* O₄SiTi(102) surface (P2₁2₁2): ML-r2SCAN valence band maximum below the vacuum level 8.00 eV
* mercuric chloride(110) surface (Cmce): ML-r2SCAN+rVV10 valence band maximum below the vacuum level 7.65 eV
* C13H12Br2N4OZn (P-1), (010) surface: ML-r2SCAN valence band maximum below the vacuum level 6.01 eV
* Cs2Rb3AgP2 (Immm), (103) surface: ML-r2SCAN+rVV10 valence band maximum below the vacuum level 1.63 eV
* MgO₈Sb₂Zr(100) surface (Immm): ML-r2SCAN valence band maximum below the vacuum level 7.74 eV
* Cs₂SnTe₃(100) surface (P1̄): ML-r2SCAN valence band maximum below the vacuum level 4.40 eV
* hafnium molybdate(001) surface (C2/m): ML-r2SCAN+rVV10 valence band maximum below the vacuum level 9.09 eV
* I₃KMn(100) surface (Pnma): ML-r2SCAN+rVV10 valence band maximum below the vacuum level 6.04 eV